compound & space group & functional & elastic constant (C66) [GPa] \\
\hline
Pd$_5$PbSi & P4/mmm & ML-r²SCAN & 82.4 \\
PdIr$_3$ & I4/mmm & ML-r²SCAN & 213.0 \\
Ba$_3$Tb$_3$Al$_{23}$Ru$_3$ & Immm & ML-r²SCAN & 61.8 \\
Cd$_3$GeAs$_2$S$_2$ & I$\bar{4}$m2 & ML-r2SCAN+rVV10 & 17.4 \\
Sc$_4$Mg$_3$ & I4/mmm & ML-r²SCAN & 24.3 \\
K$_2$NiBr$_4$ & I4/mmm & ML-r2SCAN+U & 11.4 \\
Mg$_3$Rh$_4$Si & P4/mmm & ML-r²SCAN & 85.3 \\
CoB$_2$O$_4$ & Imma & ML-r2SCAN+U & 90.4 \\
Ca$_5$LaSe$_6$ & C2/m & ML-r2SCAN+rVV10 & 36.0 \\
Cu$_2$AsPRh$_2$Se$_8$ & P1 & ML-r²SCAN & 32.6 \\
ScCrV2O6 & P1 & ML-r2SCAN+U & 90.9 \\
TlMn$_3$S$_3$ & P2$_1$/m & ML-r²SCAN & 15.9 \\